Machine-learning estimates, not calculations

[ML-predicted HSE06] monoclinic HfO2 (P21/c), Sn atom occupying a Hf site beside an As_O substitution: binding energy of the complex formed via As_O(+1) + Sn_Hf(0) → As_O–Sn_Hf(+1) = 0.58 eV
[ML-estimated HSE06] 4H-SiC (P63mc), B on the C sublattice paired with the N_Si substitutional defect at nearest-neighbour distance: complex binding energy with E_F at mid-gap = 2.05 eV
[ML-HSE06] bulk 2H-MoS2, Cl_S-Fe_i pair: fixed-charge binding energy for Cl_S(+1) + Fe_i(+1) → Cl_S–Fe_i(+2) = -0.33 eV
[ML-HSE06] β-Ga2O3, Cl on O's site next to Cu on Ga's site (remark: shallow levels aren't counted): transition level above valence band (+1/0) = 1.25 eV